Machine-learning estimates, not calculations

Q: What does surrogate HSE06 give for the As_{O}-Sb_{Sn} associate in rutile stannic oxide in P42/mnm, #136 (remark: shallow levels aren't counted)?
A: The transition level ε(+/2+) measured from the VBM is 1.33 eV.

Q: What does ML-predicted HSE06 give for the Mo_{Hf}-V_{O} associate in ferroelectric orthorhombic hafnia (remark: shallow levels aren't counted)?
A: The transition level ε(-/0) measured from the VBM is 4.38 eV.

Task: estimate the ML-HSE06 result for a vacancy of Ga next to a vacancy of Ga in wurtzite GaN in P63mc.
Answer: complex binding energy ((V_{Ga}-V_{Ga})⁴⁻ formed from V_{Ga}²⁻ + V_{Ga}²⁻, positive means attraction) -0.75 eV

Task: estimate the surrogate HSE06 result for the In_{Zr}-Sr_{Hf} associate in ordered Hf0.5Zr0.5O2 in Pc, #7 (chemically ordered alloy).
Answer: complex binding energy ((In_{Zr}-Sr_{Hf})⁺ formed from In_{Zr}⁰ + Sr_{Hf}⁺, positive means attraction) 0.55 eV

Task: estimate the surrogate HSE06 result for the Ca_{Be}-Fe_{i} associate in wurtzite beryllia in P63mc, #186 (remark: shallow levels aren't counted).
Answer: transition level ε(2+/3+) measured from the VBM 1.52 eV

Task: estimate the ML-predicted HSE06 result for the Cl_{i}-Co_{i} associate in corundum (aluminum oxide).
Answer: complex binding energy ((Cl_{i}-Co_{i})⁺ formed from Cl_{i}⁰ + Co_{i}⁺, positive means attraction) 0.76 eV

Q: What does ML-HSE06 give for the Ba_{Zn}-Si_{Zn} associate in wurtzite zinc(II) oxide in P63mc, #186?
A: The complex binding energy ((Ba_{Zn}-Si_{Zn})²⁺ formed from Ba_{Zn}⁰ + Si_{Zn}²⁺, positive means attraction) is 0.23 eV.

Task: estimate the ML-HSE06 result for the K_{i}-N_{i} associate in anatase titania.
Answer: complex binding energy (neutral defects, positive means attraction) 1.42 eV